Machine-learning estimates, not calculations

Crystal, Symmetry, System, Method, Result
ZnS, F-43m, "vacancy-mediated Ge_Zn (V_Zn partner), q = 0, zinc-blende", estimated r2SCAN, migration enthalpy 1.8 eV
monoclinic HfO2, -, diffusing W interstitials in the 0 charge state, ML-estimated r2SCAN, migration enthalpy 3.02 eV
Al2O3, R-3c, "P_Al–V_Al pair in charge state -1, corundum", ML-estimated r2SCAN, migration energy 2.72 eV
bixbyite In2O3, -, Ta substituting In and migrating via a In vacancy in charge state -1, ML-r2SCAN, migration energy 3.19 eV
rutile GeO2, -, La_i [+3], surrogate r2SCAN, energy barrier for diffusion (excluding formation) 1.72 eV
bulk 2H-molybdenum disulfide, -, "vanadium diffusing interstitially, q=0", ML-predicted HSE06, migration barrier 1.39 eV
zinc-blende ZnTe, -, substitutional Ti on the Zn sublattice diffusing with a Zn vacancy carrying total charge -1, ML-HSE06, migration barrier 1.51 eV
BAs, F-43m, "migration of interstitial Cr, zinc-blende, charge 0", ML-estimated r2SCAN, energy barrier for diffusion (excluding formation) 2.28 eV
SiC, F-43m, "interstitial Ti in the 0 charge state, 3C", ML-r2SCAN, migration energy 2.3 eV
GaP, -, "diffusing N interstitials in the +2 charge state, zinc-blende", estimated r2SCAN, hopping barrier for long-range diffusion 1.5 eV
orthorhombic YF3, -, "N_i, q = -1", surrogate r2SCAN, activation energy for migration 0.81 eV
YOF, R-3m, "migration of interstitial Si, rhombohedral, charge 0", ML-predicted r2SCAN, rate-limiting migration barrier 1.49 eV
ZrO2, -, "substitutional As on the O sublattice diffusing with a O vacancy, q = +1, tetragonal", ML-predicted r2SCAN, activation energy for migration 1.98 eV
TiO2, P42/mnm, "Mn hopping via vacancies, rutile, on Ti's site, paired with a vacancy of Ti, charge -1", ML-estimated r2SCAN, diffusion barrier 2.11 eV
Sc2O3, Ia-3, "Cu on the Sc site paired with a Sc vacancy with charge -5, bixbyite", ML-predicted HSE06, migration barrier 2.12 eV
AlN, -, "O_i [+2], wurtzite", ML-predicted r2SCAN, activation energy for migration 2.13 eV
InGaZnO4, P2/m, "Ta in interstitial configuration in the +2 charge state, ordered crystalline", surrogate r2SCAN, migration energy 1.05 eV
fluorite-type CoSi2, -, Cr_Co–V_Co complex, ML-r2SCAN, migration enthalpy 2.57 eV
TiSi2, Fddd, "substitutional As on the Ti sublattice diffusing with a Ti vacancy, C54", ML-r2SCAN, kinetic barrier to long-range diffusion 3.73 eV
Si2N2O, -, "Mn atom at an interstitial site in charge state +2, orthorhombic", estimated HSE06, energy barrier for diffusion (excluding formation) 0.41 eV
wurtzite BeO, -, vacancy-mediated I_O (V_O partner) [-1], ML-estimated HSE06, rate-limiting migration barrier 5.64 eV
TaC, Fm-3m, "Cr(C) diffusing via V(C), rock-salt", surrogate r2SCAN, activation energy for migration 4.35 eV
CdTe, -, "P on interstitial sites in charge state +5, zinc-blende", surrogate r2SCAN, migration barrier 1.76 eV
SnO2, P42/mnm, "C substituting Sn and migrating via a Sn vacancy in the -4 charge state, rutile", ML-estimated r2SCAN, hopping barrier for long-range diffusion 2.42 eV
"Hf0.5Zr0.5O2 in hafnia's polar orthorhombic form, with Hf and Zr in alternate (001) planes", -, Mn interstitial in charge state +1, surrogate r2SCAN, hopping barrier for long-range diffusion 1.67 eV
Si, -, "N in interstitial configuration [0], diamond-cubic", ML-r2SCAN, migration energy 0.95 eV
fcc Au, -, vacancy-mediated Pt_Au (V_Au partner), ML-predicted r2SCAN, diffusion barrier 0.66 eV
bixbyite Y2O3, -, 0 state of W on interstitial sites, estimated r2SCAN, migration barrier 1.86 eV
Nb, -, "Sc_Nb-V_Nb pair, bcc", ML-r2SCAN, hopping barrier for long-range diffusion 0.98 eV
GaAs, F-43m, "chlorine hopping via vacancies, zinc-blende, on As's site, paired with a vacancy of As, charge -1", ML-predicted r2SCAN, rate-limiting migration barrier 2.79 eV
β-Si3N4, -, C(i) in the 0 charge state, estimated HSE06, rate-limiting migration barrier 1.18 eV
wurtzite ZnO, -, Fe substituting Zn and migrating via a Zn vacancy in charge state +1, ML-estimated r2SCAN, migration enthalpy 1.47 eV